Estimates for ideal, clean interfaces

| Crystal | Method | Remark | Work of separation [J m-2] |
|---|---|---|---|
| GeSe(100) (Pnma) covered by LaCuOS(101) (P4/nmm) | surrogate r²SCAN+rVV10 | - | 0.71 |
| P42/mnm Ti2N(110) on Pm-3m HfRu(100) | surrogate r²SCAN+rVV10 | - | 4.81 |
| Pm-3m YbHg(110) on Fm-3m Na2Te(110) | surrogate r²SCAN+rVV10 | this method failed a lab check: work of separation | 1.01 |
| NaCl(110)–TiN(001) interface | surrogate r²SCAN+rVV10 | this method failed a lab check: a work of adhesion's change between two substrates | 0.43 |
| C2/c Pd5B2(100) on P63/mmc Hf(0001) | surrogate r²SCAN+rVV10 | - | 4.52 |
| MoTe2(001) (P21/m) covered by In(110) (I4/mmm) | surrogate r²SCAN+rVV10 | - | 0.58 |
| Fm-3m Cu(110) on P63/mmc MoTe2(0001) | surrogate r²SCAN+rVV10 | this method failed a lab check: work of separation | 1.09 |
| BaF2(110) (Fm-3m) covered by YbIn(110) (Pm-3m) | surrogate r²SCAN+rVV10 | this method failed a lab check: work of separation | 0.8 |
| CuAu(001) (P4/mmm) covered by RuO2(100) (P42/mnm) | surrogate r²SCAN+rVV10 | - | 2.27 |
| Pt2Si(100) (I4/mmm) covered by Ti3InN(100) (Pm-3m) | surrogate r²SCAN+rVV10 | - | 3.4 |
| Fm-3m RbBr(100) on F-43m BAs(100) | surrogate r²SCAN+rVV10 | - | 0.4 |
| R-3m B13C2(0001) on R-3m PdCoO2(0001) | surrogate r²SCAN+rVV10 | - | 6.14 |
| Pmmn CuTe(001) on I-42d AgAlS2(110) | surrogate r²SCAN+rVV10 | this method failed a lab check: work of separation | 0.22 |
| BiGaO3(010) (Pcca) covered by Mo2C(010) (Pbcn) | surrogate r²SCAN+rVV10 | this method failed a lab check: work of separation | 1.8 |
| Ag2SiO3(001) (P212121) covered by Ti2N(111) (P42/mnm) | surrogate r²SCAN+rVV10 | this method failed a lab check: work of separation | 3.44 |
| Pm-3m TbZn(110) on Pnma PdSi(111) | surrogate r²SCAN+rVV10 | - | 2.82 |
| TeO3(0001) (R-3c) covered by Pd(111) (Fm-3m) | surrogate r²SCAN+rVV10 | this method failed a lab check: work of separation | 2.64 |
| MnPd(110) (P4/mmm) covered by TaSe3(10-2) (P21/m) | surrogate r²SCAN+rVV10 | - | 1.39 |
| Pbcn Rh2O3(001) on I-42d CaGeN2(001) | surrogate r²SCAN+rVV10 | - | 2.66 |
| CuAlO2(01-12) (R-3m) covered by ZrOS(100) (P213) | surrogate r²SCAN+rVV10 | - | 1.49 |
| I4/mmm Gd2BiO2(101) on R-3m BaTiF6(01-12) | surrogate r²SCAN+rVV10 | this method failed a lab check: work of separation | 1.27 |
| Fddd TiGe2(010) on P42/mnm FeGa3(001) | surrogate r²SCAN+rVV10 | this method failed a lab check: work of separation | 2.29 |
| Sr3GeO(010) (Pnma) covered by Na2HgO2(001) (I4/mmm) | surrogate r²SCAN+rVV10 | - | 0.69 |
| Pm-3m CoAl(100) on P-3m1 MgAl2C2(0001) | surrogate r²SCAN+rVV10 | this method failed a lab check: work of separation | 4.28 |
| ZrO2(100) (P42/nmc) covered by Ag2MoO4(110) (Fd-3m) | surrogate r²SCAN+rVV10 | - | 1.24 |
| Pm-3m HfRu(111) on P-3m1 NiTe2(0001) | surrogate r²SCAN+rVV10 | - | 2.62 |
| Ba2OTe(001) (P4/nmm) covered by CuAu3(100) (Pm-3m) | surrogate r²SCAN+rVV10 | this method failed a lab check: work of separation | 0.89 |
| AlN(10-10) (P63mc) covered by Ti2AlN(0001) (P63/mmc) | surrogate r²SCAN+rVV10 | this method failed a lab check: work of separation | 3.62 |
| I4/mcm TiSb2(110) on Fm-3m LaS(100) | surrogate r²SCAN+rVV10 | - | 1.42 |
| KSmS2(10-14) (R-3m) covered by PdGe(101) (Pnma) | surrogate r²SCAN+rVV10 | this method failed a lab check: work of separation | 0.84 |
| HfTe2(0001) (P-3m1) covered by Nb4O5(101) (P42/nmc) | surrogate r²SCAN+rVV10 | - | 1.09 |
| TiN(001)–Re(0001) interface | surrogate r²SCAN+rVV10 | this method has passed no lab check, and failed one on pairs that react | 2.41 |